# Surrogate-model predictions for possibly hypothetical materials (not first-principles results)

With ML-HSE06 hybrid DFT, we obtain for amorphous Si₀.₄₉Y₀.₃₃La₀.₁₈O₁.₂₆₉N₀.₃₁₇ (remark: a learned potential made the glass) a predicted band gap Eg including band-tail states of 4.5 eV.

With ML-HSE06 hybrid DFT, we obtain for amorphous Si₀.₅₄Mg₀.₄₆O₁.₀₀₈N₀.₃₅₄ (remark: a learned potential made the glass) a predicted band gap Eg including band-tail states of 4.3 eV.

Calculations on amorphous (Al₂O₃)₀.₄₂₆(TiO₂)₀.₃₄₁(Sc₂O₃)₀.₁₂₄(SiO₂)₀.₁₀₉ with ML-HSE06 hybrid DFT (remark: a learned potential made the glass) yield a predicted band gap Eg including band-tail states of 4.5 eV.

Calculations on amorphous Ge oxynitride with 32% N with ML-HSE06 hybrid DFT (remark: a learned potential made the glass) yield a predicted band gap Eg including band-tail states of 3.4 eV.

With ML-r2SCAN+D3, we obtain for amorphous As46Sb11Se38Te5 (remark: a learned potential made the glass) a predicted band gap (tail states excluded) of 1.4 eV.

Calculations on amorphous Ga₆Ge₂₁Te₁₆Se₅₇ with ML-r2SCAN+D3 (remark: a learned potential made the glass) yield a predicted band gap (tail states excluded) of 1.4 eV.

With ML-HSE06 hybrid DFT, we obtain for amorphous As₃₃S₆₇ (remark: a learned potential made the glass) a predicted band gap (tail states excluded) of 2.8 eV.

With ML-HSE06 hybrid DFT, we obtain for amorphous Ga₃₈Y₂₂Ge₄₀ (remark: a learned potential made the glass) a predicted band gap (tail states excluded) of 2.3 eV.

With ML-r2SCAN meta-GGA, we obtain for amorphous S50La33Al17 oxynitride with 22% N (remark: a learned potential made the glass) a predicted band gap Eg including band-tail states of 3.2 eV.

With ML-r2SCAN meta-GGA, we obtain for amorphous (Al₂O₃)₀.₄₃₁(Ta₂O₅)₀.₂₉₃(SiO₂)₀.₁₉(TiO₂)₀.₀₈₆ (remark: a learned potential made the glass) a predicted band gap Eg including band-tail states of 3.5 eV.

With ML-r2SCAN meta-GGA, we obtain for amorphous Ga₀.₇₃Ti₀.₂₇O₁.₂₅₁N₀.₂₅₆ (remark: a learned potential made the glass) a predicted band gap Eg including band-tail states of 2.6 eV.

With ML-r2SCAN meta-GGA, we obtain for amorphous Si₀.₅₄Ti₀.₄₆O₁.₇₄₂N₀.₁₇₂ (remark: a learned potential made the glass) a predicted band gap Eg including band-tail states of 2.5 eV.